Estimates for ideal, clean interfaces

Fm-3m Ir(111) on I4/mmm Bi2O2Se(112) | surrogate r²SCAN+rVV10 (remark: this method failed a lab check: work of separation) | work of separation W_sep 1.57 J m⁻²
cubic ScS(100)/tetragonal Ti5Te4(110) junction | surrogate r²SCAN+rVV10 | work of separation W_sep 0.76 J m⁻²